These calculated values have been blurred a little, so none is exact

At the approximate HSE06 level, migration of the B interstitial in hafnium oxide HfO₂ (space group Pca2₁) (polar orthorhombic, charge state +3) shows a migration energy barrier along the [0 0 1] direction of 0.56 eV.
At the approximate HSE06 level, Si on Al's site next to a vacancy of Al in theta-Al2O3 (space group C2/m) (remark: the host may rearrange around Si_Al–v_Al(0)) shows a pairing energy (neutral pair from neutral constituents, > 0 is attractive) of 5.64 eV.